# Predictions of a model fitted to DFT (not simulated directly)

C11H11ClNO5Mo (Pc)
functional: ML-DFT-HSE06
estimated bandgap: 3.17 eV

As(01-12)/1L-h-BN
functional: ML-r2SCAN+rVV10 with HSE06 band edges
remark: this method failed a lab check
n-type SBH: 3.27 eV

Zn7Sb2O12 (C2/c), (110)-oriented surface
functional: ML-DFT-r2SCAN
specific surface energy: 1.06 J m⁻²

InAs–InSmO3 interface
functional: ML-r2SCAN with hybrid band edges
remark: a learned potential made the glass; this method failed a lab check; 4f levels left out
conduction band offset (InSmO3 relative to InAs): 1.46 eV

LaRu2(111)/cubic GaN(110) stack
functional: ML-r2SCAN+rVV10
remark: this method failed a lab check
work of separation: 2.27 J m⁻²

HgCd2Fr2Te2Se2 (P-1), (01-1)-oriented surface
functional: ML-r2SCAN+rVV10
ionization potential: 4.46 eV

AgCd2AtO6 (R3), Ag and At on each other's sites, charge: 0
functional: ML-DFT-r2SCAN
site-exchange energy for two neighboring atoms: 1.77 eV

Nb3Pt on Ge(111)
functional: ML-DFT-r2SCAN
interfacial energy γ: 0.58 J m⁻²

Ca3B2O6 (R-3c), (10-11)-oriented surface, from the bulk band edges
functional: ML-DFT-HSE06
ionization potential: 5.72 eV

Ti28.5Sc5.8O65.7 glass
functional: ML-r2SCAN+rVV10
remark: a learned potential made the glass
formation energy: -3.39 eV/atom

amorphous La51Hf40C9 oxide
functional: ML-DFT-r2SCAN
remark: a learned potential made the glass
low-frequency dielectric constant: 21.6

film of TiGe2(111) on ZnSiAs2(100)
functional: ML-r2SCAN+rVV10 with HSE06 band edges
remark: this method failed a lab check
n-type SBH: 1.15 eV